ML estimates for real and hypothetical materials:

ML-r²SCAN with HSE06 band edges run on Ca2Ga2O5 in Pbca, orthorhombic, Tc on the Ca site, defect formation energy minimized over growth conditions (remark: further charges may be stable) finished: defect formation enthalpy with the Fermi energy at midgap = 0.71 eV
ML-r²SCAN run on KHf2N3 in I4/mmm, tetragonal finished: effective mass of electrons = 0.42 m0
ML-r²SCAN+rVV10 run on amorphous C60H28Si12 at 2.333 g/cm³ (remark: a learned potential made the glass) finished: tensile modulus = 198 GPa
ML-r²SCAN run on HfAu2Zn in Im-3m, cubic finished: estimated band-gap energy = 0.00 eV
ML-r²SCAN+rVV10 run on stack of two Hf2Te3 monolayers (remark: this method failed a lab check) finished: work of separation = 0.360 J m⁻²
ML-HSE06 with spin–orbit coupling run on In0.625Al0.375As0.9375Sb0.0625/In0.1875Al0.8125As0.125Sb0.875 on GaSb(001) (remark: this method failed a lab check) finished: valence-band edge of the first layer above that of the second layer = -0.27 eV
ML-r²SCAN+rVV10 with HSE06 band edges run on AgAlS2(110) (I-42d)/Sr2NBr(10-14) (R-3m) stack finished: valence-band edge of the film above that of the substrate = -0.98 eV
ML-r²SCAN+rVV10 with HSE06 band edges run on Bi(01-12)/1L BiOBr contact (remark: this method failed a lab check) finished: n-type SBH = -0.34 eV
ML-r²SCAN run on Ga2CS in I-42d, tetragonal finished: lattice contribution to the thermal conductivity at 300 K (directional average, single isotope per element, r2SCAN + BTE) = 30.2 W m-1 K-1
ML-DD-r²SCANH with spin-orbit coupling run on disilver tungstate (Ag2WO4) in P-1, triclinic finished: estimated band-gap energy = 3.32 eV
ML-HSE06 with spin–orbit coupling run on InxGa1−xP (x = 0.125)/InxAl1−xAs (x = 0.25) interface, (001) orientation, at the in-plane lattice constant of GaAs (remark: this method failed a lab check) finished: conduction-band edge of the second layer above that of the first layer = 0.04 eV
ML-r²SCAN+rVV10 run on stack of two Mg2Tl2Se5 monolayers (remark: this method failed a lab check) finished: work of separation = 0.284 J m⁻²
ML-HSE run on calcium scandium oxide (CaSc2O4) in Cmcm, orthorhombic, Y on the Ca site (remark: further charges may be stable) finished: transition level ε(1+/0) measured from the VBM = 4.50 eV
ML-HSE run on Na4Hf3SnF20 in F-43m, cubic finished: electronic part of the relative permittivity (ε_el) = 2.02
ML-r²SCAN+rVV10 run on C14H14KTi5O2 in P2/c, monoclinic finished: E_f = -0.53 eV per atom
ML-r²SCAN+rVV10 run on monolayer WSSe (Se side down) on Sn(101) finished: unrelaxed work of separation W_sep = 0.36 J m⁻²
ML-r²SCAN run on SrMnSn2S3O3 in Pmn21 finished: electronic contribution to the dielectric constant from r2SCAN = 5.03
ML-LDA run on TiPt2Zn (110) in I4/mmm, tetragonal finished: specific surface energy = 2.32 J m⁻²
ML-r²SCAN+rVV10 run on BeZnSiGeP4 in I-42d, tetragonal, neutral P vacancy, P-rich finished: defect formation enthalpy ΔH_f = 2.88 eV
ML-r²SCAN run on skutterudite FeAs3 finished: ħω_p = 1.25 eV
ML-RPBE run on Ba2NiPd2PtRb2In2 (11-2) in Pm, monoclinic finished: RPBE adsorption energy of O = -0.45 eV
ML-HSE run on a-AsSbSe (atomic ratio As:Sb:Se = 3:32:65) (remark: a learned potential made the glass) finished: estimated gap without tail states = 1.57 eV
ML-r²SCAN+rVV10 run on a-ZrCN (atomic ratio Zr:C:N = 31:52:17, ρ = 2.968 g/cm³) (remark: a learned potential made the glass) finished: formation energy E_f = -0.30 eV per atom
ML-r²SCAN run on V6RuAg (201) in Pm-3, cubic finished: vacuum work function = 4.24 eV
ML-r²SCAN run on Nb in Im-3m, dilute Ga solute finished: ΔH_sol (elemental solute reference) = -0.79 eV
ML-HSE06 with spin–orbit coupling run on In0.6875Al0.3125As0.3125Sb0.6875/InxGa1−xAs (x = 0.3125) interface, (001) orientation, at the in-plane lattice constant of InP (remark: this method failed a lab check) finished: valence-band edge of the first layer above that of the second layer = 0.62 eV
ML-r²SCAN with HSE06 band edges run on TaNi2Ga on c-BN(001) (remark: this method failed a lab check) finished: n-type SBH = 3.07 eV
ML-r²SCAN+rVV10 with HSE06 band edges run on InN(11-20) (P63mc)/Ba2MgWO6(100) (Fm-3m) stack finished: valence-band edge of the film above that of the substrate = 1.60 eV
ML-r²SCAN run on ScCo3Mg2 in P-3m1, trigonal finished: ħω_p = 3.05 eV
ML-r²SCAN+rVV10 run on Sc3VAg6Te11 in Pm finished: E_f = -0.57 eV per atom
ML-r²SCAN+rVV10 run on a-In23.6Mg7.8W4.7Ga2.7O61.2 (remark: a learned potential made the glass) finished: formation energy E_f = -2.06 eV per atom
ML-r²SCAN run on Lu3AlO6 (11-20) in R-3, rhombohedral finished: ionization energy = 4.82 eV